A fitted model's guesses (not simulated directly):

compound  space group  system  method  result
Ta6Zn3Fe7Mo3O36  Pbcn, orthorhombic  temperature: 300 K  ML-r2SCAN+U  Γ_4ph as a percentage of Γ_total for heat-carrying phonons 6.8
CaGeSe2  P4/mmm, tetragonal  -  ML-r2SCAN meta-GGA  F_vib(1000 K) -472 meV atom⁻¹
α-BeBr2  -  -  ML-r2SCAN and r2SCAN+rVV10  ionic contribution to the dielectric constant 1.00
MnPt2Zn  P4/mmm  -  ML-r2SCAN meta-GGA  interband ε2 at 0.5 eV 31.6